Q: What does ML-r2SCAN give for LaYO3 (lanthanum yttriate) (#62)?
A: The direction-averaged coefficient of linear thermal expansion (CLTE) at 300 K is 8 ppm/°C.